Estimates, from a fitted model

Table. ML-estimated second-order elastic constant C44 [GPa].
Sn0.9Ge0.1O2 94
N0.1P1.9SnZn 54
CsO2Yb 33.4
O8TiW2 (P2_13) 28.5
CSr2 8.2
Br9Rb3Ru2 (P6_3/mmc) 5.8
B6Hf 56
NbScSr 11.7
LaSi3 56
NbSV 94
Fe0.85Mn0.15 118
In0.32Co6.32Al0.48W0.88 134
Rb6SrAl2IF13 16.7
rubidium phosphide (P6_3/mmc) 4.32
Br7K3Mn2 6.1
Pd1.0125Mn0.975S0.1519Te0.8606 25.1